{"compound": "interface of β-Al₀.₇₅In₀.₅Ga₀.₇₅O₃ with β-Al₀.₂₅In₀.₅Ga₁.₂₅O₃, strained to β-Ga₂O₃ (010)", "method": "an ML model of a dielectric-dependent hybrid + SOC", "remark": "this method failed a lab check", "valence-band offset (β-Al₀.₇₅In₀.₅Ga₀.₇₅O₃ minus β-Al₀.₂₅In₀.₅Ga₁.₂₅O₃) [eV]": -0.09}
{"compound": "potassium metaborate", "space_group": "P2₁/c", "method": "ML-r²SCAN", "conduction-band effective mass [mₑ]": 0.56}
{"compound": "Co₃IrGaSi₃(101̄4)", "space_group": "R3", "method": "an ML model of the study of adsorption in HSE06+D4 (starting from r²SCAN's structures)", "energy change on hydrogen adsorption using the HSE06 hybrid functional with Grimme's D4 dispersion [eV]": -0.62}
{"compound": "SrSnO3/SrSn0.5Ti0.5O3 on AgNbO3(001)", "method": "an ML model of a dielectric-dependent hybrid + SOC", "remark": "this method failed a lab check", "conduction-band offset (SrSn₀.₅Ti₀.₅O₃ minus SrSnO₃) [eV]": 1.08}